Machine-learning estimates for materials that may not exist (not first-principles results).

| compound | space group | method | mh (∥ ab) [m_0] |
|---|---|---|---|
| tetragonal Ca4ZnO5 | I4/m, No. 87 | ML-DFT (r2SCAN) | 3.7 |